ML-DFT (r2SCAN) predicts that intermetallic Hf2ZrMo (P4/mmm, no. 123) has a least unscreened plasma energy over polarisations of 4.35 eV.
ML-r2SCAN shifted to the HSE06 gap gives CsCIF3 (Cm, no. 8) a birefringence at 589 nm of 0.28.
ML-r2SCAN+rVV10 gives Pm-3m NdB6(111) on P4/nmm LaOBr(001) an interface dipole of 0.24 eV.
ML-DFT (r2SCAN) predicts that intermetallic LaPt2Zn9 (I4_1/amd, no. 141) has a reflectance (450 nm) of 56.3 %.